Task: estimate the ML-r2SCAN result for Zn3O2F2 [P21/c] (at 300 K).
Answer: lattice thermal diffusivity 1.17 mm²/s

Q: What does ML-r2SCAN give for CaHfH₂₈C₃₆N₁₀ [No. 129] (at a temperature of 300 K)?
A: The lattice thermal diffusivity is 0.87 mm²/s.

Task: estimate the ML-r2SCAN result for Ag₂CdSiTeO₃ [No. 8] (at a temperature of 300 K).
Answer: lattice thermal diffusivity 0.40 mm²/s

Q: What does ML-r2SCAN+U give for GdNi(SO₄)(OH)₃ [No. 62] (at a temperature of 300 K)?
A: The lattice thermal diffusivity is 0.74 mm²/s.

Q: What does ML-r2SCAN+rVV10 give for Na₂Ca₂US₆ [No. 12] (at a temperature of 300 K)?
A: The lattice thermal diffusivity is 1.46 mm²/s.

Q: What does ML-r2SCAN give for CeOBr₂ [No. 11] (at a temperature of 300 K)?
A: The lattice thermal diffusivity is 1.08 mm²/s.

Q: What does ML-r2SCAN+rVV10 give for SrY₂Se₄ [No. 63] (at a temperature of 300 K)?
A: The lattice thermal diffusivity is 1.45 mm²/s.

Task: estimate the ML-r2SCAN result for BaMnAsF [No. 129] (at a temperature of 300 K).
Answer: lattice thermal diffusivity 3.48 mm²/s

Q: What does ML-r2SCAN give for zirconium selenite [No. 14] (at a temperature of 300 K)?
A: The lattice thermal diffusivity is 0.52 mm²/s.

Task: estimate the ML-r2SCAN+U result for CuSi2O5 [C2/m] (at 300 K).
Answer: lattice thermal diffusivity 2.73 mm²/s

Q: What does ML-r2SCAN give for Sm₅Ru₂O₁₂ [No. 12] (at a temperature of 300 K)?
A: The lattice thermal diffusivity is 3.87 mm²/s.

Task: estimate the ML-r2SCAN+rVV10 result for YPS3 [Pnma] (at 300 K).
Answer: lattice thermal diffusivity 1.42 mm²/s